1. CsInB$_2$N$_2$ (1 1 0) in C2: ML-r²SCAN+rVV10 surface energy γ 0.49 J m⁻²
2. RhVO4 in P-421m: ML-r2SCAN (remark: without LO-TO splitting) highest optical phonon frequency at Γ 788 1/cm
3. P-421m BaTe3(001) on P-4m2 AlInP2(100) [zincblende (110)]: ML-r²SCAN+rVV10 (remark: this method failed a lab check) work per unit area to separate the interface into two free surfaces 0.67 J m⁻²
4. CdMn(PO$_4$)$_2$ (1 1 -1) in C2/m: ML-r²SCAN+U surface energy γ 0.76 J m⁻²